Machine-learning estimates for possibly hypothetical materials:

We ran ML-r2SCAN+rVV10 with HSE06 band edges on Si (100) [Fd3̄m] on InGaN₂ (100) [Pmc2₁] [wurtzite (11-20)] and found that its valence offset (film less substrate) is 1.16 eV.

When TbGeBO₅ [P3₁] is calculated with ML-r2SCAN meta-GGA, the static permittivity is 10.7.